Surrogate-model predictions

{"formula": "Ni₃P(101) (I4̄)/AgAlS₂(110) (I4̄2d)", "xc": "surrogate r2SCAN+rVV10", "remark": "this method failed a lab check: work of separation", "work of separation (WoS) [J m-2]": 1.32}
{"formula": "I4/mmm NbPd3(001) on I4/mcm Cr5B3(101)", "xc": "surrogate r2SCAN+rVV10", "work of separation (WoS) [J m-2]": 5.42}
{"formula": "LaH₂(111) (Fm3̄m)/Sr₄P₂O(110) (I4/mmm)", "xc": "surrogate r2SCAN+rVV10", "remark": "this method failed a lab check: work of separation", "work of separation (WoS) [J m-2]": 0.43}
{"formula": "P21/m ZrTe3(001) on Pm-3m TmAu(110)", "xc": "surrogate r2SCAN+rVV10", "work of separation (WoS) [J m-2]": 1.54}
{"formula": "SrRuO₃(010) (Pnma)/LiF(100) (Fm3̄m)", "xc": "surrogate r2SCAN+rVV10", "remark": "this method failed a lab check: work of separation", "work of separation (WoS) [J m-2]": 1.23}
{"formula": "NbB(001) (Cmcm)/SiO₂(101) (P4₁2₁2)", "xc": "surrogate r2SCAN+rVV10", "remark": "this method failed a lab check: work of separation", "work of separation (WoS) [J m-2]": 2.53}
{"formula": "Cr(110) coating on TiO2-ended cubic perovskite-structured SrTiO₃(001)", "xc": "surrogate r2SCAN+rVV10", "remark": "this method failed a lab check: a work of adhesion's change between two substrates", "interfacial cleavage energy [J m-2]": 2.2}
{"formula": "Ir(111) coating on tugarinovite-structured MoO₂(100)", "xc": "surrogate r2SCAN+rVV10", "remark": "this method has passed no lab check, and failed one on pairs that react", "interfacial cleavage energy [J m-2]": 1.83}
{"formula": "BaO₂(001) (I4/mmm)/C(100) (Fd3̄m)", "xc": "surrogate r2SCAN+rVV10", "work of separation (WoS) [J m-2]": 1.17}
{"formula": "Fm-3m TiC(100) on Fm-3m Rh(110)", "xc": "surrogate r2SCAN+rVV10", "work of separation (WoS) [J m-2]": 3.41}
{"formula": "Ta₄AlC₃(0001) (P6₃/mmc)/PtF₄(010) (Fdd2)", "xc": "surrogate r2SCAN+rVV10", "remark": "this method failed a lab check: work of separation", "work of separation (WoS) [J m-2]": 5.73}
{"formula": "CuZn(110) coating on Nb-ended aluminium diboride-structured NbB₂(0001)", "xc": "surrogate r2SCAN+rVV10", "remark": "this method has passed no lab check, and failed one on pairs that react", "interfacial cleavage energy [J m-2]": 3.97}
{"formula": "I4/mmm TiAl3(112) on 4H SiC(11-20)", "xc": "surrogate r2SCAN+rVV10", "remark": "this method failed a lab check: work of separation", "work of separation (WoS) [J m-2]": 2.98}
{"formula": "Nb₃Sn(100) (Pm3̄n)/Nb₃Si(100) (P4₂/n)", "xc": "surrogate r2SCAN+rVV10", "work of separation (WoS) [J m-2]": 4.76}
{"formula": "LaCuO₂(011̄2) (R3̄m)/Pr₂O₂Te(101) (I4/mmm)", "xc": "surrogate r2SCAN+rVV10", "work of separation (WoS) [J m-2]": 0.88}
{"formula": "TaSi₂(101̄0) (P6₄22)/HfH₂(112) (I4/mmm)", "xc": "surrogate r2SCAN+rVV10", "work of separation (WoS) [J m-2]": 3.59}
{"formula": "YH₂(110) (Fm3̄m)/TmIn₃(110) (Pm3̄m)", "xc": "surrogate r2SCAN+rVV10", "work of separation (WoS) [J m-2]": 1.6}
{"formula": "ThTe(110) (Pm3̄m)/PbSe(110) (Fm3̄m)", "xc": "surrogate r2SCAN+rVV10", "remark": "this method failed a lab check: work of separation", "work of separation (WoS) [J m-2]": 1.16}
{"formula": "Ru(0001) (P6₃/mmc)/Li₂PdO₂(001) (Immm)", "xc": "surrogate r2SCAN+rVV10", "remark": "this method failed a lab check: work of separation", "work of separation (WoS) [J m-2]": 1.27}
{"formula": "SrNbO₃(101) (Pnma)/SrHfO₃(010) (Pnma)", "xc": "surrogate r2SCAN+rVV10", "remark": "this method failed a lab check: work of separation", "work of separation (WoS) [J m-2]": 2.89}
{"formula": "CaTi₂O₄(001) (Cmcm)/BaSnF₆(011̄2) (R3̄)", "xc": "surrogate r2SCAN+rVV10", "remark": "this method failed a lab check: work of separation", "work of separation (WoS) [J m-2]": 2.21}
{"formula": "Pm-3m LaPb3(110) on Cmce Ga(111)", "xc": "surrogate r2SCAN+rVV10", "work of separation (WoS) [J m-2]": 1.53}
{"formula": "TlF(001) (Pbcm)/MgCN₂(011̄2) (R3̄m)", "xc": "surrogate r2SCAN+rVV10", "work of separation (WoS) [J m-2]": 0.44}
{"formula": "Fd-3m Ti2C(100) on I213 Hg3S2Cl2(100)", "xc": "surrogate r2SCAN+rVV10", "remark": "this method failed a lab check: work of separation", "work of separation (WoS) [J m-2]": 3.34}